| Compound | Space group | Method | D(E_F) [per eV per atom] |
|---|---|---|---|
| ScZn7 | Fm-3m | ML-r²SCAN | 0.343 |
| La3Ni4Al2 | C2/m | ML-r²SCAN | 0.73 |
| Au8GeHf6Si | R-3m | ML-r²SCAN | 0.453 |
| AgPd2Sn4 | C2/m | ML-r²SCAN | 0.361 |
| As2CCaPt | Cmmm | ML-r²SCAN | 0.225 |
| Ca2InIrN | P4/mmm | ML-r²SCAN | 0.496 |
| AcAsFe | Pnma | ML-r²SCAN | 0.219 |
| CaSi2Y2 | P4/mbm | ML-r²SCAN | 0.347 |
| Mg2PdRu2Sc2Zn | P-4m2 | ML-r²SCAN | 0.383 |
| AgLa4Mg | F-43m | ML-r²SCAN | 1.09 |
| Sc4SbAs2P | P2/m | ML-r2SCAN+rVV10 | 0.125 |
| CoPd2Bi6 | P-31m | ML-r²SCAN | 0.442 |
| Ir2Pd2SiSn | P4mm | ML-r²SCAN | 0.511 |
| GaPtSi2 | Cmce | ML-r²SCAN | 0.187 |
| Ca3Ge4Pd2 | C2/m | ML-r²SCAN | 0.368 |
| Ag3RuY5 | P6_3/mcm | ML-r²SCAN | 0.77 |